According to ML-r2SCAN+rVV10 with HSE06 band edges, V(110) on SiO2(101) (α-cristobalite structure) has an n-type Schottky barrier of 3.17 eV.

At the ML-DFT (r2SCAN) level, amorphous NaMgYON (40.6 at.% Na, 16.5 at.% Mg, 6.3 at.% Y, 16.8 at.% O and 19.7 at.% N) (remark: a learned potential made the glass) shows a static dielectric constant ε0 of 11.9.

At the ML-r2SCAN+U and HSE06 level, VP2O6 [C2/c] shows an ε∞ of 2.74.

At the ML-DFT (r2SCAN) level, triclinic Nb₂Ag₂TeWO₁₂ [P1̄, #2] shows an ε∞ of 5.07.

At the ML-r2SCAN+rVV10 level, the BaAsSe₃ bilayer (remark: this method failed a lab check) shows an energy per unit area required to separate the layers of 0.283 J/m².

According to ML-DFT (r2SCAN), the (001) surface plane of orthorhombic Pd₃MgSr₃ [Cmcm, #63] has a work function Φ of 2.88 eV.

According to an ML model of the study of adsorption in HSE06+D4 (starting from r2SCAN's structures), the (100) surface plane of cubic TaLi₃Te₄ [P4̄3m, #215] has a H adsorption energy (HSE06+D4) of 0.96 eV.

According to ML-r2SCAN+rVV10, rhombohedral CrZrN₂ [R3̄m, #166] has a bulk elastic modulus of 251 GPa.